Estimates for ideal, clean interfaces

P6/mmm HfB2(0001) on P6/mmm BaAg5(0001) by ML-r2SCAN+rVV10 → W_sep 3.08 J/m^2
IrO2(110) on a Cu(110) substrate by ML-r2SCAN+rVV10 → W_sep 2.36 J/m^2
Ti3O(0001) on a KCl(100) substrate by ML-r2SCAN+rVV10 (remark: this method failed a lab check: work of separation) → W_sep 0.56 J/m^2
F-43m HoNiSb(110) on Pca21 PtGeSe(010) by ML-r2SCAN+rVV10 → W_sep 1.52 J/m^2
AcOCl(001) on a CaCl2(100) substrate by ML-r2SCAN+rVV10 → W_sep 0.51 J/m^2
P63/mmc Co(0001) on Fm-3m YH2(110) by ML-r2SCAN+rVV10 → W_sep 2.12 J/m^2
RuO2(110) on a TiSe2(0001) substrate by ML-r2SCAN+rVV10 → W_sep 0.41 J/m^2
Cu(111) on a Mg2V2O7(001) substrate by ML-r2SCAN+rVV10 (remark: this method failed a lab check: work of separation) → W_sep 0.76 J/m^2
Ir(100) on a Cs(100) substrate by ML-r2SCAN+rVV10 → W_sep 1.71 J/m^2
TiAl(001) on a Cr5B3(112) substrate by ML-r2SCAN+rVV10 → W_sep 5.43 J/m^2
P63mc GaN(11-20) on P42/m La2Pd2O5(100) by ML-r2SCAN+rVV10 → W_sep 1.44 J/m^2
MgMoN2(0001) on a Li2Te(110) substrate by ML-r2SCAN+rVV10 → W_sep 0.96 J/m^2